Crystal	Space group	Case	Method	Remark	Result
junction between CaHfO3 and SrSnO3 grown on SrZr0.5Hf0.5O3(001)	-	-	an ML model of a dielectric-dependent hybrid+SOC	this method failed a lab check	hole barrier from the first layer into the second 0.22 eV
Fm-3m ThSe(100)/R-3m GeSb2Te4(0001) stack	-	-	ML-r2SCAN+rVV10 with HSE06 band edges	this method failed a lab check	electron barrier -0.26 eV
In5P3S3	Pmm2, No. 25	(100) facet	ML-r2SCAN+rVV10	-	ionization energy 5.93 eV
Sr2Bi2O5	P21/m	N on O's site	ML-HSE06	further charges may be stable	transition level above valence band (0/-1) 1.54 eV